Estimates, from a fitted model

For each compound: ML-estimated band gap [electron volts]; ML-estimated shear modulus [GPa]; ML-estimated melting point [K]
Ba3Si2O7F2 | 6.53 35 1836
VSe2O9 | 2.81 18 554
NaSnAsS5 | 2.18 12 773
SrMnH9 | 2.68 24 714
Mn4Sb2I3 | 1.73 13 981
BaGa2S2Se2 | 3.51 20 1347
Li2SrGe0.15Sn0.85S4 | 3.15 21 1305
NaYb0.97Fe0.03S2 | 2.57 28 1621
K4SiMo2O10 | 3.92 17 1088
CrAg2I5 | 1.12 8 724
AlTeCuSe | 2.30 27 1307
B2AsH4N3O2 | 4.60 16 558
Nd1.4Sc0.6Ru2O7 | 0.35 75 1831
NiWSe2O6 | 2.97 34 1102
Cu3NbS3.1Se0.9 | 2.41 27 1378
Ge2SiCoS5 | 1.37 23 945